Learned estimates of DFT results for materials that may not exist (not simulated directly)

Calculations on amorphous Ta95Cu5 oxide with ML-r2SCAN (remark: a learned potential made the glass) yield a low-frequency dielectric constant of 19.